# Predictions of a model fitted to DFT for known or invented materials

At the ML-r2SCAN meta-GGA level, Ca$_{3}$Fe$_{2}$O$_{6}$ (space group P$\bar{1}$, no. 2) shows an effective mass of electrons of 16.3 m₀.

According to ML-r2SCAN meta-GGA, Y$_{8}$AgGe$_{7}$Pt$_{8}$ (space group P3m1, no. 156) (remark: without LO-TO splitting) has a maximum zone-center phonon frequency (no LO-TO splitting) of 225 1/cm.

At the ML-r2SCAN+rVV10 with HSE06 band edges level, the As (0001)/1L phosphorene contact (remark: this method failed a lab check) shows an n-SBH of 0.61 eV.

According to ML-r2SCAN meta-GGA, La$_{2}$BiSbAu$_{4}$ (space group Cm, no. 8) has a predicted band gap E$_{g}$ of 0.00 eV.

At the ML-r2SCAN with HSE06's shift level, amorphous Si40La31Zr29 oxide (remark: a learned potential made the glass; this method failed a lab check) shows a predicted optical gap E$_{opt}$ from Tauc extrapolation of 5.69 eV.

According to ML-r2SCAN meta-GGA, Rh$_{6}$VO$_{24}$P$_{5}$ (space group C2, no. 5) has an effective mass of electrons of 5.4 m₀.

According to ML-r2SCAN+rVV10, Sr3Sm6Zn2Te2S12 (space group P-31m) has an effective mass of electrons of 0.50 m₀.

According to ML-r2SCAN+rVV10 with HSE06 band edges, the point defect $\mathrm{Al_{Sn}}$ in ordered CdSn$_{0.5}$Si$_{0.5}$As$_{2}$ (space group I$\bar{4}$, no. 82) (Δμ at the growth limit of lowest defect ΔH$_{f}$) (remark: further charges may be stable) has a formation energy (E$_{F}$ = E$_{g}$/2) of 0.21 eV.

According to ML-r2SCAN+rVV10, Ba (110) deposited on V$_{2}$O$_{5}$ (001) (shcherbinaite type) (remark: this method failed a lab check) has an interface separation energy of 3.34 J/m2.

According to ML-r2SCAN meta-GGA, Zr2ScSeS3 (space group Immm) has a bare plasma frequency ω$_{pl}$ of 4.58 eV.

At the ML-r2SCAN+rVV10 level, TiMgSr$_{3}$N$_{4}$(001) (space group Pnna, no. 52) shows a VBM depth below vacuum of 2.57 eV.

At the ML-r2SCAN with HSE06 band edges level, the point defect $\mathrm{Cu_{Zn}}$ in ordered Hg$_{0.5}$Zn$_{0.5}$S (space group Pmn2$_{1}$, no. 31) (remark: further charges may be stable) shows an E(0/−1) - E$_{VBM}$ of 0.61 eV.

At the ML-r2SCAN with hybrid band edges level, amorphous Al0.9Si0.1O1.13N0.28 on 4H-SiC (remark: a learned potential made the glass; this method failed a lab check) shows a conduction band offset (Al$_{0.9}$Si$_{0.1}$O$_{1.13}$N$_{0.28}$ minus 4H-SiC) of 0.87 eV.

At the ML-r2SCAN+rVV10 with HSE06 band edges level, AlN (11$\bar{2}$0) contacted by La$_{2}$BiO$_{2}$ (101) (remark: this method failed a lab check) shows an n-SBH of 2.43 eV.

According to ML-r2SCAN meta-GGA, ordered LuHf$_{0.6}$Ti$_{0.4}$TaN$_{4}$ (space group Pnma, no. 62) (remark: without LO-TO splitting) has a maximum zone-center phonon frequency (no LO-TO splitting) of 836 1/cm.

At the ML-r2SCAN+rVV10 level, I-42m Cu2WS4(001) on P31c Si3N4(10-10) (remark: this method failed a lab check) shows a work of separation per unit area of 0.61 J/m2.

At the ML-r2SCAN with HSE06's shift level, amorphous 35.1Al$_{2}$O$_{3}$·31.1MgO·27ZnO·6.8SiO$_{2}$ (remark: a learned potential made the glass; this method failed a lab check) shows a predicted optical gap E$_{opt}$ from Tauc extrapolation of 4.29 eV.

At the ML-DFT (PBEsol) level, CrCo5 (space group Amm2) shows a predicted band gap E$_{g}$ of 0.00 eV.

According to ML-HSE06 + SOC, the Mg$_{0.6875}$Hg$_{0.3125}$Se/GaSb$_{0.75}$As$_{0.25}$ heterojunction on InAs(001) (remark: this method failed a lab check) has a valence band lineup (Hg$_{0.3125}$Mg$_{0.6875}$Se measured from GaAs$_{0.25}$Sb$_{0.75}$) of -1.54 eV.

According to ML-r2SCAN+rVV10, PtSc$_{2}$O(0001) (space group R$\bar{3}$m, no. 166) has a work function φ of 4.00 eV.

According to ML-HSE06 hybrid DFT, ZrGa$_{2}$O$_{5}$ (space group C2/c, no. 15) has a predicted band gap E$_{g}$ of 5.02 eV.

At the ML-r2SCAN meta-GGA level, bromine in aluminum at 500 K shows a free energy of solute segregation to grain boundaries of -1.64 eV.

According to ML-r2SCAN meta-GGA, InPd$_{6}$Ni (space group P4/mmm, no. 123) has a bare plasma frequency ω$_{pl}$ of 4.36 eV.

According to ML-r2SCAN+rVV10, BiOF (001) covered by Cu (111) (remark: this method failed a lab check) has a work of separation per unit area of 0.60 J/m2.

At the ML-r2SCAN meta-GGA level, a-Si$_{0.59}$Mg$_{0.41}$O$_{0.845}$N$_{0.496}$ (remark: a learned potential made the glass) shows a predicted band gap including tail states of 3.27 eV.

At the ML-r2SCAN+rVV10 with HSE06 band edges level, Pm-3m CsBr(110) on Pn-3m SiC2N4(111) shows a valence band lineup (CsBr measured from SiC$_{2}$N$_{4}$) of -0.09 eV.

According to ML-r2SCAN+rVV10 with HSE06 band edges, Cs$_{2}$ZrCl$_{6}$ (111) contacted by SiTe$_{2}$ (0001) (remark: this method failed a lab check) has an n-SBH of 2.11 eV.

According to ML-r2SCAN+rVV10, amorphous 29.8In$_{2}$O$_{3}$·22.9Al$_{2}$O$_{3}$·29ZnO·18.3HfO$_{2}$ (remark: a learned potential made the glass) has an E$_{form}$ of -2.45 eV/atom.

According to ML-r2SCAN+rVV10 with HSE06 band edges, a film of YAlO$_{3}$ (100) on LiBr (110) has a valence band lineup (YAlO$_{3}$ measured from LiBr) of -0.90 eV.

According to ML-r2SCAN meta-GGA, amorphous 78.8TeO$_{2}$·21.2La$_{2}$O$_{3}$ (remark: a learned potential made the glass) has an E$_{form}$ of -2.11 eV/atom.

At the ML-HSE06 hybrid DFT level, Mo$_{2}$NiReRa$_{2}$O$_{11}$ (space group P3m1, no. 156) shows a predicted band gap E$_{g}$ of 1.94 eV.

At the ML-r2SCAN meta-GGA level, RhSn$_{3}$Co$_{4}$Hf$_{2}$ (space group Cmmm, no. 65) shows an incompressibility of 147 GPa.